- melt-quenched amorphous LaAlON (34.5 at.% La, 10.9 at.% Al, 27.9 at.% O and 26.8 at.% N): ML-r2SCAN meta-GGA (remark: a learned potential made the glass) total dielectric constant (electronic + ionic) 26.5
- melt-quenched amorphous bismuth niobium titanium oxide (Nb/(Bi+Nb+Ti) = 0.17, Ti/(Bi+Nb+Ti) = 0.16): ML-r2SCAN meta-GGA (remark: a learned potential made the glass) total dielectric constant (electronic + ionic) 29.5
- melt-quenched amorphous HfAlScON (31.2 at.% Hf, 3.6 at.% Al, 1.5 at.% Sc, 51 at.% O and 12.7 at.% N): ML-r2SCAN meta-GGA (remark: a learned potential made the glass) total dielectric constant (electronic + ionic) 20.6
- melt-quenched amorphous zirconium lead barium oxide (Pb/(Zr+Pb+Ba) = 0.24, Ba/(Zr+Pb+Ba) = 0.06): ML-r2SCAN meta-GGA (remark: a learned potential made the glass) total dielectric constant (electronic + ionic) 22.7
- melt-quenched amorphous tantalum calcium oxide (Ta0.82Ca0.18O2.23): ML-r2SCAN meta-GGA (remark: a learned potential made the glass) total dielectric constant (electronic + ionic) 17.8
- melt-quenched amorphous silicon aluminum boron oxide (Al/(Si+Al+B) = 0.26, B/(Si+Al+B) = 0.08): ML-r2SCAN meta-GGA (remark: a learned potential made the glass) total dielectric constant (electronic + ionic) 4.42
- melt-quenched amorphous Se-La-Ta (32 at.% La and 24 at.% Ta, balance Se): ML-r2SCAN meta-GGA (remark: a learned potential made the glass) total dielectric constant (electronic + ionic) 21.7
- a-Bi-As-Ge (24 at.% As and 14 at.% Ge, balance Bi): ML-r2SCAN meta-GGA (remark: a learned potential made the glass) total dielectric constant (electronic + ionic) 32.9
- melt-quenched amorphous tantalum tungsten lanthanum oxide (W/(Ta+W+La) = 0.32, La/(Ta+W+La) = 0.11): ML-r2SCAN meta-GGA (remark: a learned potential made the glass) total dielectric constant (electronic + ionic) 15.5
- melt-quenched amorphous IGTO (In:Ga:Sn = 62:23:15): ML-r2SCAN meta-GGA (remark: a learned potential made the glass) total dielectric constant (electronic + ionic) 15.1
- melt-quenched amorphous niobium lanthanum oxide (La/(Nb+La) = 0.38): ML-r2SCAN meta-GGA (remark: a learned potential made the glass) total dielectric constant (electronic + ionic) 22.6
- melt-quenched amorphous Te-Ge-Se-Si (35 at.% Ge, 18 at.% Se and 3 at.% Si, balance Te): ML-r2SCAN meta-GGA (remark: a learned potential made the glass) total dielectric constant (electronic + ionic) 19.8